Estimates for ideal, clean interfaces

At the surrogate r²SCAN+rVV10 level, P-6m2 WN(10-12) deposited on P63/mmc Pm(0001) shows a work of separation (WoS) of 3.52 J/m2.
According to surrogate r²SCAN+rVV10, the interface between La(111) and TiSi(001) (remark: this method has passed no lab check, and failed one on pairs that react) has an interfacial cleavage energy of 2.51 J/m2.
At the surrogate r²SCAN+rVV10 level, Pm-3m CsAu(100) deposited on Pm-3m CsPbBr3(100) shows a work of separation (WoS) of 0.65 J/m2.
According to surrogate r²SCAN+rVV10, C2/m TaAs2(10-1) on P4/nmm InBi(001) has a work of separation (WoS) of 0.62 J/m2.
At the surrogate r²SCAN+rVV10 level, R-3 Pd20Te7(01-12) deposited on P21/c Ca3WO6(10-1) (remark: this method failed a lab check: work of separation) shows a work of separation (WoS) of 0.96 J/m2.
At the surrogate r²SCAN+rVV10 level, Fm-3m ErAs(100) deposited on Fm-3m KH(110) (remark: this method failed a lab check: work of separation) shows a work of separation (WoS) of 0.58 J/m2.
At the surrogate r²SCAN+rVV10 level, P42/mnm IrO2(100) deposited on Fm-3m Cu(100) shows a work of separation (WoS) of 2.58 J/m2.
According to surrogate r²SCAN+rVV10, Fm-3m Rh(110) deposited on P-43m Cu3NbS4(110) (remark: this method failed a lab check: work of separation) has a work of separation (WoS) of 2.53 J/m2.
At the surrogate r²SCAN+rVV10 level, I4/mcm Ta2Si(101) on P42/mmc PtS(101) (remark: this method failed a lab check: work of separation) shows a work of separation (WoS) of 2.84 J/m2.
According to surrogate r²SCAN+rVV10, I4/mmm HfH2(101) on Cmc21 MoP2(010) has a work of separation (WoS) of 2.16 J/m2.
At the surrogate r²SCAN+rVV10 level, Pm-3m FeNi3(110) deposited on P42/mnm TaO2(100) shows a work of separation (WoS) of 2.04 J/m2.
At the surrogate r²SCAN+rVV10 level, Im-3m Mo(111) on I4/mmm Bi2O2Te(103) (remark: this method failed a lab check: work of separation) shows a work of separation (WoS) of 2.36 J/m2.
At the surrogate r²SCAN+rVV10 level, F-43m GaSb(110) deposited on P-3m1 Ag2BaS2(10-11) shows a work of separation (WoS) of 0.36 J/m2.
According to surrogate r²SCAN+rVV10, P63/mcm Sc5Si3(10-10) on I4/mcm Pt3Ge(112) has a work of separation (WoS) of 4.61 J/m2.
According to surrogate r²SCAN+rVV10, P6/mmm BaAg5(0001) on Pm-3n W(100) has a work of separation (WoS) of 2.85 J/m2.
According to surrogate r²SCAN+rVV10, Pm-3m SrHg(100) on Pnma CaSnO3(001) (remark: this method failed a lab check: work of separation) has a work of separation (WoS) of 2.33 J/m2.
At the surrogate r²SCAN+rVV10 level, P3221 SiO2(10-10) deposited on Ima2 Ca2Ga2O5(010) shows a work of separation (WoS) of 2.81 J/m2.
According to surrogate r²SCAN+rVV10, Pca21 ZrO2(100) deposited on R-3m Bi2Te2S(0001) has a work of separation (WoS) of 0.41 J/m2.
According to surrogate r²SCAN+rVV10, Pm-3n Mo3Ge(111) deposited on P63/mmc ScAl3C3(0001) (remark: this method failed a lab check: work of separation) has a work of separation (WoS) of 2.96 J/m2.
According to surrogate r²SCAN+rVV10, R-3m Bi3Se4(0001) deposited on Cc Cu2SiS3(010) (remark: this method failed a lab check: work of separation) has a work of separation (WoS) of 0.27 J/m2.
According to surrogate r²SCAN+rVV10, Pnnm FeSe2(101) deposited on Pnma CuSbS2(001) has a work of separation (WoS) of 0.42 J/m2.
At the surrogate r²SCAN+rVV10 level, P63/mmc Tl(10-10) deposited on Fm-3m Al(110) shows a work of separation (WoS) of 1.04 J/m2.
At the surrogate r²SCAN+rVV10 level, P-6m2 TaN(10-10) on Pbcm CaNb2O4(010) (remark: this method failed a lab check: work of separation) shows a work of separation (WoS) of 1.46 J/m2.
At the surrogate r²SCAN+rVV10 level, Cmcm NiB(111) deposited on I-42d CuAlS2(110) (remark: this method failed a lab check: work of separation) shows a work of separation (WoS) of 1.03 J/m2.
At the surrogate r²SCAN+rVV10 level, Pnma NiSi(111) deposited on Fm-3m PbSe(100) (remark: this method failed a lab check: work of separation) shows a work of separation (WoS) of 1.46 J/m2.
According to surrogate r²SCAN+rVV10, R-3c LaCuO3(01-12) deposited on Fm-3m Rh(100) has a work of separation (WoS) of 3.77 J/m2.
According to surrogate r²SCAN+rVV10, P-6m2 MoP(0001) on Fm-3m Rb2O(111) (remark: this method failed a lab check: work of separation) has a work of separation (WoS) of 0.85 J/m2.
According to surrogate r²SCAN+rVV10, Fm-3m Ni(100) deposited on Pmn21 Ag3PS4(010) (remark: this method failed a lab check: work of separation) has a work of separation (WoS) of 2.09 J/m2.
At the surrogate r²SCAN+rVV10 level, Fd-3m ZrMo2(111) deposited on P21/c Pt5Se4(001) shows a work of separation (WoS) of 3.31 J/m2.
At the surrogate r²SCAN+rVV10 level, P63/mcm Hf5Si3(0001) deposited on R-3m KYS2(0001) (remark: this method failed a lab check: work of separation) shows a work of separation (WoS) of 1.02 J/m2.
At the surrogate r²SCAN+rVV10 level, P6/mmm ScB2(0001) deposited on Pmn21 Cu2CdSiSe4(110) (remark: this method failed a lab check: work of separation) shows a work of separation (WoS) of 2.11 J/m2.
According to surrogate r²SCAN+rVV10, P-6m2 MoP(0001) deposited on Pnma CaSnO3(100) (remark: this method failed a lab check: work of separation) has a work of separation (WoS) of 3.1 J/m2.